Machine-learning estimates, not calculations

{"formula": "Pm-3m PrCd(110) on P-62m Pd2Si(11-21)", "xc": "ML-estimated r2SCAN+rVV10", "work of separation [J/m^2]": 2.6}
{"formula": "L21 Co₂MnAl(100)/orthorhombic ZrPtGe(001) stack", "xc": "ML-estimated r2SCAN+rVV10", "work of separation [J/m^2]": 3.8}